Approximate values from a learned model for known or invented materials (not calculations):

When amorphous Fe60Si24Zr16 oxide is calculated with ML-r²SCAN with HSE06's shift (remark: a learned potential made the glass; this method failed a lab check), the refractive index at 633 nm is 1.94.
When a-(WO₃)₀.₃₉₈(In₂O₃)₀.₁₃₆(ZnO)₀.₂₃₉(SnO₂)₀.₂₂₇ is calculated with ML-r²SCAN with HSE06's shift (remark: a learned potential made the glass; this method failed a lab check), the refractive index at 633 nm is 2.01.
We ran ML-r²SCAN with HSE06's shift on amorphous Hf52Ta43Zr5 oxide (remark: a learned potential made the glass; this method failed a lab check) and found that its refractive index at 633 nm is 2.11.
When a-Si₀.₅₃Ti₀.₄₂B₀.₀₅O₁.₂₀₂N₀.₅₁₅ is calculated with ML-r²SCAN with HSE06's shift (remark: a learned potential made the glass; this method failed a lab check), the refractive index at 633 nm is 2.02.
We ran ML-r²SCAN with HSE06's shift on amorphous Sn66Ca18Mg16 oxide (remark: a learned potential made the glass; this method failed a lab check) and found that its refractive index at 633 nm is 1.97.
When a-(TeO₂)₀.₅₆(ZrO₂)₀.₃₇(TiO₂)₀.₀₇ is calculated with ML-r²SCAN with HSE06's shift (remark: a learned potential made the glass; this method failed a lab check), the refractive index at 633 nm is 2.12.
We ran ML-r²SCAN with HSE06's shift on a-(Al₂O₃)₀.₃₈₉(MgO)₀.₅₁₄(HfO₂)₀.₀₉₇ (remark: a learned potential made the glass; this method failed a lab check) and found that its refractive index at 633 nm is 1.70.
When amorphous Si53Au47 oxynitride with 16% N is calculated with ML-r²SCAN with HSE06's shift (remark: a learned potential made the glass; this method failed a lab check), the refractive index at 633 nm is 1.89.
We ran ML-r²SCAN with HSE06's shift on amorphous In44Zn39Bi17 oxide (remark: a learned potential made the glass; this method failed a lab check) and found that its refractive index at 633 nm is 2.20.
We ran ML-r²SCAN with HSE06's shift on a-(HfO₂)₀.₈₈(SiO₂)₀.₀₈(ZrO₂)₀.₀₄ (remark: a learned potential made the glass; this method failed a lab check) and found that its refractive index at 633 nm is 2.06.
We ran ML-r²SCAN with HSE06's shift on amorphous Si77Al23 oxynitride with 66% N (remark: a learned potential made the glass; this method failed a lab check) and found that its refractive index at 633 nm is 1.89.
When a-(TiO₂)₀.₅₃₆(Nb₂O₅)₀.₁₉(ZrO₂)₀.₂₇₄ is calculated with ML-r²SCAN with HSE06's shift (remark: a learned potential made the glass; this method failed a lab check), the refractive index at 633 nm is 2.30.